Surrogate-model predictions

ML-estimated r2SCAN run on MgO (Fm-3m), interstitial Sn atoms carrying total charge 0, rock-salt finished: rate-limiting migration barrier = 0.53 eV
estimated hybrid DFT (HSE06) run on trigonal La₂O₃ (lanthanum oxide) (P-3m1, No. 164), interstitial vanadium diffusion, hexagonal, q=+3 finished: migration barrier = 1.57 eV
ML-estimated r2SCAN run on C (Fd-3m), S_C–V_C pair [+2], diamond-cubic finished: kinetic barrier to long-range diffusion = 8.03 eV
ML-predicted r2SCAN run on HfO2 (Pca21), N_O bound to a nearest-neighbour O vacancy carrying total charge +1, polar orthorhombic finished: migration barrier = 1.27 eV
ML-estimated r2SCAN run on rock-salt TiC, substitutional Ni on the Ti sublattice diffusing with a Ti vacancy finished: migration energy = 4.66 eV
ML-r2SCAN run on BeO (P63mc), 0 state of the S interstitial, wurtzite finished: diffusion barrier = 1.51 eV
ML-predicted r2SCAN run on 3C-SiC, C-site Nb with an adjacent C vacancy in charge state +2 finished: rate-limiting migration barrier = 6.26 eV
surrogate HSE06 run on ZrSiO4, +2 state of the interstitial Sr atom, zircon-type finished: migration barrier = 0.38 eV